Estimated by a model fitted to DFT

crystal  functional  remark  work of separation [J/m²]
SrF2(110) (Fm-3m) on YSF(10-10) (P63/mmc)  surrogate r2SCAN+rVV10  -  0.49
R-3m CuAlO2(11-20) on P63/mmc ScAl3C3(0001)  surrogate r2SCAN+rVV10  -  1.68
ZrC(100) (Fm-3m) on PrHg(110) (Pm-3m)  surrogate r2SCAN+rVV10  -  1.8
YB2(11-20) (P6/mmm) on FeNi3(110) (Pm-3m)  surrogate r2SCAN+rVV10  -  3.11
V3Sb(110) (Pm-3n) on Ru(10-11) (P63/mmc)  surrogate r2SCAN+rVV10  -  5.91
I-42d AgGaS2(101) on P4mm BaTiO3(110)  surrogate r2SCAN+rVV10  -  0.9
F-43m NiMnSb(111) on Fm-3m Tl2PtCl6(111)  surrogate r2SCAN+rVV10  this method failed a lab check: work of separation  1.67
Yb(100) (Fm-3m) on Zr3Ge(100) (P42/n)  surrogate r2SCAN+rVV10  -  2.02
P6/mmm ZrB2(10-11) on P63/mmc Nb4AlC3(0001)  surrogate r2SCAN+rVV10  -  4.24
Zr3AlN(010) (Cmcm) on Ti8C5(01-12) (R-3m)  surrogate r2SCAN+rVV10  -  3.05
TiSb2(101) (I4/mcm) on CuInSe2(103) (I-42d)  surrogate r2SCAN+rVV10  this method failed a lab check: work of separation  1.4
CoPt(001) (P4/mmm) on ZrSi(111) (Cmcm)  surrogate r2SCAN+rVV10  -  4.41
R-3m Bi4Se3(0001) on Pnma TiSi(001)  surrogate r2SCAN+rVV10  -  0.9
InTe(100) (Fm-3m) on CdSe(110) (F-43m)  surrogate r2SCAN+rVV10  this method failed a lab check: work of separation  0.4
NbIr3(111) (Pm-3m) on ZrIr3(100) (Pm-3m)  surrogate r2SCAN+rVV10  -  5.44
SrS(100) (Fm-3m) on ZrO2(111) (Fm-3m)  surrogate r2SCAN+rVV10  -  0.61